Surrogate-model predictions

| Formula | Functional | Remark | Work of separation [J/m²] |
|---|---|---|---|
| Ir2Si (001) (Pnma)/titanium aluminide (110) (P4/mmm) interface | ML-estimated r2SCAN+rVV10 | - | 4.5 |
| Cr3C (010) (Pnma)/Pb2OClF (001) (Cmme) interface | ML-estimated r2SCAN+rVV10 | this method failed a lab check: work of separation | 1.7 |
| manganese bismuth (10-10) (P63/mmc)/molybdenum monoboride (001) (I41/amd) interface | ML-estimated r2SCAN+rVV10 | - | 2 |
| tetrapalladium sulfide (001) (P-421c)/tantalum (100) (Im-3m) interface | ML-estimated r2SCAN+rVV10 | - | 5.3 |
| HZO (102) (P21) [ferroelectric hafnia (210)]/Zr3GeO8 (101) (I-42m) interface | ML-estimated r2SCAN+rVV10 | - | 3 |
| hafnium disilicide (001) (Cmcm)/Mo5Ge3 (101) (I4/mcm) interface | ML-estimated r2SCAN+rVV10 | - | 3.3 |
| BaMoO3 (110) (Pm-3m)/indium (101) (I4/mmm) interface | ML-estimated r2SCAN+rVV10 | - | 0.7 |
| Nb2Se (001) (C2/m)/PtAl (100) (P213) interface | ML-estimated r2SCAN+rVV10 | - | 1.5 |
| I-43d Cu15Si4(110) on Pm-3m SmRh(110) | ML-estimated r2SCAN+rVV10 | - | 2.9 |
| Cmcm SrSn(111) on F-43m ErAuSn(110) | ML-estimated r2SCAN+rVV10 | this method failed a lab check: work of separation | 1.5 |
| zinc telluride (100) (F-43m)/KGa3 (112) (I-4m2) interface | ML-estimated r2SCAN+rVV10 | - | 0.8 |
| silica (101) (I-42d)/magnesium bromide (0001) (P-3m1) interface | ML-estimated r2SCAN+rVV10 | - | 0.6 |
| film of palladium (001) on Al-terminated Ti2AlC (0001) | ML-estimated r2SCAN+rVV10 | this method has passed no lab check, and failed one on pairs that react | 5.1 |
| Hf5Si3 (10-10) (P63/mcm)/LaPt2 (110) (Fd-3m) interface | ML-estimated r2SCAN+rVV10 | - | 4.3 |
| platinum (100) (Fm-3m)/tantalum oxynitride (111) (P21/c) interface | ML-estimated r2SCAN+rVV10 | this method failed a lab check: work of separation | 2.1 |
| Hf2Ge (112) (I4/mcm)/molybdenum disulfide (0001) (P63/mmc) interface | ML-estimated r2SCAN+rVV10 | this method failed a lab check: work of separation | 1.3 |
| nickel(II) sulfide (10-11) (R3m)/niobium (100) (Im-3m) interface | ML-estimated r2SCAN+rVV10 | - | 4.5 |
| strontium cyanamide (01-12) (R-3m)/magnesium germanium nitride (010) (Pna21) interface | ML-estimated r2SCAN+rVV10 | - | 1 |
| niobium diselenide (0001) (P63/mmc)/silver aluminum sulfide (103) (I-42d) interface | ML-estimated r2SCAN+rVV10 | this method failed a lab check: work of separation | 0.3 |
| TiGa3 (112) (I4/mmm)/calcium peroxide (001) (I4/mmm) interface | ML-estimated r2SCAN+rVV10 | this method failed a lab check: work of separation | 4.7 |
| lanthanum dihydride (110) (Fm-3m)/lutetium nitride (100) (Fm-3m) interface | ML-estimated r2SCAN+rVV10 | this method failed a lab check: work of separation | 1.1 |
| Hf5Te4 (110) (I4/m)/tantalum diboride (0001) (P6/mmm) interface | ML-estimated r2SCAN+rVV10 | - | 2.2 |
| pentavanadium trisilicide (100) (I4/mcm)/bismuth oxyiodide (001) (P4/nmm) interface | ML-estimated r2SCAN+rVV10 | this method failed a lab check: work of separation | 1.1 |
| Pm-3m ScAl3(100) on Pbcn FeAl3Si2(001) | ML-estimated r2SCAN+rVV10 | - | 2.9 |
| RbLaSe2 (10-14) (R-3m)/lead selenide (110) (Fm-3m) interface | ML-estimated r2SCAN+rVV10 | - | 0.5 |
| C2/m TaAs2(20-1) on Im-3m Mo(110) | ML-estimated r2SCAN+rVV10 | - | 3.6 |
| film of barium (110) on beryllium aluminate (101) | ML-estimated r2SCAN+rVV10 | this method failed a lab check: a work of adhesion's change between two substrates | 1.2 |
| barium hexafluoronickelate(IV) (11-20) (R-3m)/gallium nitride (110) (F-43m) interface | ML-estimated r2SCAN+rVV10 | - | 0.9 |
| AuZn (110) (Pm-3m)/copper(I) chloride (110) (F-43m) interface | ML-estimated r2SCAN+rVV10 | this method failed a lab check: work of separation | 0.9 |
| Ba3TiS5 (001) (I4/mcm)/silver bromide (100) (Fm-3m) interface | ML-estimated r2SCAN+rVV10 | - | 0.8 |
| Pm-3m CuAu3(100) on Pm-3m PrHg(110) | ML-estimated r2SCAN+rVV10 | - | 2.6 |
| Co2MnSi (111) (Fm-3m)/Sc5Ge3 (0001) (P63/mcm) interface | ML-estimated r2SCAN+rVV10 | - | 3.7 |